Surrogate-model predictions

ML-DFT-HSE06 gives Mn on Y's site next to interstitial Ni in bixbyite Y2O3 (remark: shallow levels aren't counted) a (+1/+2) level relative to the valence band maximum of 1.76 eV.

ML-DFT-HSE06 predicts that As on S's site next to C on S's site in 2H-MoS2 (space group P63/mmc) has a binding energy for As$_\text{S}$ (q = -1) + C$_\text{S}$ (q = -1) -> (As$_\text{S}$-C$_\text{S}$) (q = -2) (> 0 is attractive) of -0.04 eV.

estimated DFT-r2SCAN predicts that P diffusing interstitially in anatase TiO$_2$ (space group I4$_1$/amd) (singly positive) has a migration barrier of 1.42 eV.

estimated DFT-HSE06 predicts that an Al–Ni defect pair (Al$_\text{Ga}$–Ni$_\text{i}$) in CuAu-I ordered InGaAs$_2$ (space group P$\bar{4}$m2) (ordered alloy) (remark: shallow levels aren't counted) has a (0/+1) level relative to the valence band maximum of 0.1 eV.

estimated DFT-HSE06 predicts that B on Al's site next to Fe on Al's site in wurtzite AlN (space group P63mc) has a binding energy for B$_\text{Al}$ (q = 0) + Fe$_\text{Al}$ (q = 0) -> (B$_\text{Al}$-Fe$_\text{Al}$) (q = 0) (> 0 is attractive) of 0.15 eV.

ML-predicted DFT-HSE06 gives a W–Y defect pair (W$_\text{Sn}$–Y$_\text{Sn}$) in rutile SnO$_2$ (remark: shallow levels aren't counted) a (0/+1) level relative to the valence band maximum of 2.73 eV.

surrogate DFT-r2SCAN gives Pd diffusing interstitially in monoclinic ZrO$_2$ (space group P2$_1$/c) (singly positive) a migration barrier of 2.77 eV.

ML-estimated DFT-HSE06 gives a F–N defect pair (F$_\text{i}$–N$_\text{i}$) in wurtzite GaN (space group P6$_3$mc) a binding energy for F$_\text{i}$ (q = +1) + N$_\text{i}$ (q = +1) -> (F$_\text{i}$-N$_\text{i}$) (q = +2) (> 0 is attractive) of 1.69 eV.

ML-estimated DFT-HSE06 predicts that a F–S defect pair (F$_\text{O}$–S$_\text{O}$) in bixbyite In$_2$O$_3$ (space group Ia$\bar{3}$) has a binding energy for F$_\text{O}$ (q = +1) + S$_\text{O}$ (q = +2) -> (F$_\text{O}$-S$_\text{O}$) (q = +3) (> 0 is attractive) of -0.45 eV.

ML-estimated DFT-r2SCAN gives vanadium migration by the interstitial mechanism in SiC (space group P63mc) (4H, charge +1) a migration barrier of 3.01 eV.

ML-DFT-HSE06 gives a Mo–Sn defect pair (Mo$_\text{Ga}$–Sn$_\text{Ga}$) in monoclinic Ga$_2$O$_3$ a binding energy for Mo$_\text{Ga}$ (q = +3) + Sn$_\text{Ga}$ (q = +1) -> (Mo$_\text{Ga}$-Sn$_\text{Ga}$) (q = +4) (> 0 is attractive) of -1.07 eV.

ML-DFT-HSE06 predicts that Ti on In's site next to a vacancy of Ga in InGaZnO4 (space group P2/m) (an ordered alloy) has a binding energy for neutral pair from neutral constituents (> 0 is attractive) of 1.7 eV.

ML-predicted DFT-r2SCAN gives vacancy-assisted diffusion of substitutional Fe on Al sites in corundum Al$_2$O$_3$ (space group R$\bar{3}$c) (doubly positive) a migration barrier of 3.12 eV.

estimated DFT-HSE06 gives a Li–Nb defect pair (Li$_\text{Hf}$–Nb$_\text{Hf}$) in m-HfO$_2$ a binding energy for Li$_\text{Hf}$ (q = -1) + Nb$_\text{Hf}$ (q = +1) -> (Li$_\text{Hf}$-Nb$_\text{Hf}$) (q = 0) (> 0 is attractive) of 0.47 eV.

ML-estimated DFT-HSE06 predicts that a Ge–Mn defect pair (Ge$_\text{Si}$–Mn$_\text{i}$) in β-Si$_3$N$_4$ has a binding energy for Ge$_\text{Si}$ (q = 0) + Mn$_\text{i}$ (q = +1) -> (Ge$_\text{Si}$-Mn$_\text{i}$) (q = +1) (> 0 is attractive) of 0.29 eV.

ML-estimated DFT-r2SCAN predicts that La diffusing interstitially in zinc-blende GaP (space group F$\bar{4}$3m) (triply positive) has a migration barrier of 1.43 eV.